Estimates, from a fitted model

For each compound: ML-estimated thermal conductivity [W/(m K)]; ML-estimated Debye temperature Θ_D [K]; ML-estimated volume per atom V₀ [Å³]; ML-estimated formation enthalpy [eV/atom]
LiY0.4Lu0.6F4 | 4.1 380 11.75 -4.04
Cr2Ge2O7 | 7.3 641 10.26 -2.15
In8Pb5S17 | 0.9 229 22.5 -0.66
CuCr0.64Sn1.36S4 | 1.1 287 19.63 -0.60
Mn4CeP12 | 11 645 14.45 -0.59
Ga2Li2Sb3 (P21/c) | 3.0 246 24.1 -0.37
Ag2S0.98Se0.02 | 0.33 151 18.99 -0.11
Pt2TeS3 (P63/mmc) | 9 230 19.72 -0.35
MnGd2O4 | 2.9 386 14.00 -3.31
ZnGe0.05Si0.95As2 | 11 348 21.5 -0.24
MnY2Na2F10 | 2.0 395 13.20 -3.76
Yb2Te3 | 1.2 167 31.7 -1.46
Li0.38Ag0.62InSe2 | 0.9 186 26.5 -0.66
Zn(InO2)2 | 12 431 12.57 -1.89
Be6Sb7B3 | 19 384 17.88 0.08
Ag5RbTe3 | 0.19 136 26.7 -0.34